Estimates for ideal, clean interfaces

crystal & method & remark & work of separation [J m-2] \\
\hline
interface between Y(0001) and BaSO$_{4}$(100) & estimated r²SCAN+rVV10 & this method failed a lab check: a work of adhesion's change between two substrates & 1.17 \\
C(0001) [P6$_{3}$/mmc]/LaBi(100) [Fm-3m] & estimated r²SCAN+rVV10 & - & 0.25 \\
Pn-3m SiC2N4(110) on P21/c LaTaO4(001) & estimated r²SCAN+rVV10 & - & 0.77 \\
CuAl$_{2}$(101) [I4/mcm]/Sb$_{2}$Te(0001) [P-3m1] & estimated r²SCAN+rVV10 & - & 0.85 \\
Li(110) [Im-3m]/NiMnSb(110) [F-43m] & estimated r²SCAN+rVV10 & - & 1.86 \\
IrSi(011) [Pnma]/LaGa$_{2}$(10-12) [P6/mmm] & estimated r²SCAN+rVV10 & - & 2.56 \\
Fd-3m ZnCr2O4(100) on Fd-3m Ge(110) & estimated r²SCAN+rVV10 & - & 1.89 \\
Nb$_{4}$AlC$_{3}$(0001) [P6$_{3}$/mmc]/ScGe$_{2}$(010) [Cmcm] & estimated r²SCAN+rVV10 & - & 4.37 \\
Pa-3 PdSb2(100) on Cmcm Nb2B3(010) & estimated r²SCAN+rVV10 & - & 2.68 \\
Pt$_{6}$Si$_{5}$(001) [P2$_{1}$/m]/SrY$_{2}$O$_{4}$(100) [Pnma] & estimated r²SCAN+rVV10 & this method failed a lab check: work of separation & 1.72 \\
Pnma LaLuO3(001) on I4/mmm SnF4(001) & estimated r²SCAN+rVV10 & - & 0.95 \\
Pm-3m CoGa(111) on Fm-3m K2PtCl6(111) & estimated r²SCAN+rVV10 & this method failed a lab check: work of separation & 1.4 \\
NdS$_{2}$(010) [P2$_{1}$/c]/GaAs(100) [F-43m] & estimated r²SCAN+rVV10 & - & 1.13 \\
Ta(110) [Im-3m]/La$_{2}$Pd$_{2}$O$_{5}$(111) [P4$_{2}$/m] & estimated r²SCAN+rVV10 & this method failed a lab check: work of separation & 4.15 \\
P21/c La2Si2O7(011) on I4/mmm CaO2(001) & estimated r²SCAN+rVV10 & - & 0.45 \\
NdPt$_{2}$(110) [Fd-3m]/BiGaO$_{3}$(001) [Pcca] & estimated r²SCAN+rVV10 & this method failed a lab check: work of separation & 1.96 \\
Hf(0001) [P6$_{3}$/mmc]/LaPd$_{3}$(100) [Pm-3m] & estimated r²SCAN+rVV10 & - & 4.49 \\
Pt$_{2}$Ge(10-11) [P-62m]/TiAl(101) [P4/mmm] & estimated r²SCAN+rVV10 & - & 3.77 \\
Pt(001) on Zr-ended Zr2SnC(0001) (211 MAX structure) & estimated r²SCAN+rVV10 & this method has passed no lab check, and failed one on pairs that react & 6.18 \\
P63/mmc Cd(0001) on P63/mmc Pt2B(0001) & estimated r²SCAN+rVV10 & - & 2.82 \\
Ca$_{4}$As$_{2}$O(001) [I4/mmm]/AgBr(100) [Fm-3m] & estimated r²SCAN+rVV10 & - & 1.04 \\
P6/mmm La10Si8O3(10-10) on Pmmn Cu3Ge(100) & estimated r²SCAN+rVV10 & - & 2.11 \\
P4/mmm CuAu(001) on P63/mmc Tl(10-10) & estimated r²SCAN+rVV10 & - & 1.93 \\
BaMoO$_{3}$(110) [Pm-3m]/Ag(110) [Fm-3m] & estimated r²SCAN+rVV10 & - & 1.02 \\
W(110) on ZrO2(210) (polar orthorhombic hafnia structure) & estimated r²SCAN+rVV10 & this method failed a lab check: a work of adhesion's change between two substrates & 1.81 \\
BaPd(010) [Cmcm]/LaZn$_{5}$(0001) [P6/mmm] & estimated r²SCAN+rVV10 & - & 1.59 \\
Cmcm Hf3AlN(021) on Fm-3m Cu(110) & estimated r²SCAN+rVV10 & - & 3.73 \\
Cmmm Ta5B6(010) on Cmcm HfGe2(021) & estimated r²SCAN+rVV10 & - & 3.06 \\
CaAg(010) [Cmcm]/LaPb$_{3}$(100) [Pm-3m] & estimated r²SCAN+rVV10 & - & 1.23 \\
Ta(110) [Im-3m]/LaRu$_{2}$(100) [Fd-3m] & estimated r²SCAN+rVV10 & - & 4.24 \\
Fm-3m Au(100) on P4/mmm TaRu(111) & estimated r²SCAN+rVV10 & - & 3.54 \\
Ta(100) [Im-3m]/CuAu(001) [P4/mmm] & estimated r²SCAN+rVV10 & - & 4.33 \\